Estimated by a model fitted to DFT

We ran ML-estimated DFT-HSE06 on a Ga substitutional on Al next to a Nb substitutional on Al in rhombohedral lanthanum aluminium oxide [R-3c] and found that its binding energy Eb ((Ga_{Al}–Nb_{Al})²⁺ formed from Ga_{Al}⁰ + Nb_{Al}²⁺, > 0 is attractive) is 0.1 eV.
We ran surrogate DFT-HSE06 on an Ag substitutional on Si next to a Ge substitutional on Si in hafnium(IV) silicate (HfSiO4) [I41/amd] and found that its binding energy Eb ((Ag_{Si}–Ge_{Si})³⁻ formed from Ag_{Si}³⁻ + Ge_{Si}⁰, > 0 is attractive) is 0 eV.
When Cr in an interstitial position next to O in an interstitial position in 4H-carborundum [P63mc] is calculated with surrogate DFT-HSE06, the binding energy Eb (EF at the CBM, > 0 is attractive) is 0.96 eV.
When an As substitutional on O next to a Zr substitutional on Hf in monoclinic hafnium(IV) oxide is calculated with ML-predicted DFT-HSE06, the binding energy Eb (EF at midgap, > 0 is attractive) is 0.09 eV.
When an As substitutional on O next to Cu in an interstitial position in α-quartz silicon(IV) oxide is calculated with estimated DFT-HSE06, the binding energy Eb ((As_{O}–Cu_{i})²⁺ formed from As_{O}¹⁺ + Cu_{i}¹⁺, > 0 is attractive) is -0.04 eV.
We ran ML-DFT-HSE06 on a Be substitutional on Ga next to a Ca substitutional on Ga in CuAu-I ordered In0.5Ga0.5As [P-4m2] (alloy in an ordered configuration) and found that its binding energy Eb (neutral pair from neutral constituents, > 0 is attractive) is 0.14 eV.
When an I substitutional on N next to a P substitutional on Si in beta-trisilicon tetranitride is calculated with ML-estimated DFT-HSE06, the binding energy Eb (neutral pair from neutral constituents, > 0 is attractive) is 3.18 eV.
When F on O's site next to interstitial C in α-Al2O3 [R-3c] is calculated with surrogate DFT-HSE06, the binding energy Eb ((F_{O}–C_{i})¹⁻ formed from F_{O}¹⁺ + C_{i}²⁻, > 0 is attractive) is 1.89 eV.
When a Ba substitutional on Zr next to a C substitutional on O in monoclinic zirconium(IV) oxide [P21/c] is calculated with ML-predicted DFT-HSE06, the binding energy Eb (Fermi level at the host's own trapped hole's level, > 0 is attractive) is 0.95 eV.
We ran ML-DFT-HSE06 on Li in an interstitial position next to N in an interstitial position in rutile tin(IV) oxide [P42/mnm] and found that its binding energy Eb ((Li_{i}–N_{i})³⁺ formed from Li_{i}¹⁺ + N_{i}²⁺, > 0 is attractive) is -0.5 eV.
When a Si substitutional on O next to Be in an interstitial position in wurtzite zinc monoxide is calculated with ML-predicted DFT-HSE06, the binding energy Eb (EF at the VBM, > 0 is attractive) is -1.88 eV.
We ran ML-DFT-HSE06 on a B substitutional on Sn next to H in an interstitial position in tetragonal tin(II) oxide and found that its binding energy Eb ((B_{Sn}–H_{i})²⁺ formed from B_{Sn}¹⁺ + H_{i}¹⁺, > 0 is attractive) is 0.53 eV.
When a Ge substitutional on In next to a Hf substitutional on Zn in indium gallium zinc oxide (InGaZnO4) [P2/m] (alloy in an ordered configuration) is calculated with ML-predicted DFT-HSE06, the binding energy Eb (EF at the CBM, > 0 is attractive) is -0.42 eV.
We ran ML-DFT-HSE06 on a C substitutional on In next to Na in an interstitial position in ZB indium monophosphide and found that its binding energy Eb ((C_{In}–Na_{i})²⁺ formed from C_{In}¹⁺ + Na_{i}¹⁺, > 0 is attractive) is -0.1 eV.
We ran estimated DFT-HSE06 on an Al substitutional on Ga next to a N substitutional on O in β-gallium sesquioxide [C2/m] and found that its binding energy Eb ((Al_{Ga}–N_{O})¹⁻ formed from Al_{Ga}⁰ + N_{O}¹⁻, > 0 is attractive) is -0.24 eV.
We ran ML-DFT-HSE06 on Na on Hf's site next to Ta on Hf's site in HfZrO4 [Pc] (an ordered alloy) and found that its binding energy Eb ((Na_{Hf}–Ta_{Hf})⁰ formed from Na_{Hf}¹⁻ + Ta_{Hf}¹⁺, > 0 is attractive) is 0.39 eV.